Surrogate-model predictions

Formula & System & Method & Remark & Result \\
\hline
θ-Al2O3 & Fe on Al's site next to In on Al's site & ML-estimated HSE06 & shallow levels aren't counted & transition level above valence band (+2/+1) 0.15 eV \\
α-quartz SiO2 & substitutional Al on the Si sublattice next to a Fe atom at an interstitial site & estimated HSE06 & shallow levels aren't counted & (0/-1) level measured from the valence band maximum 5.56 eV \\
4H-SiC & complex of a La_Si substitution and N on the Si site & ML-estimated HSE06 & shallow levels aren't counted & ε(0/-1) − E_V 2.41 eV \\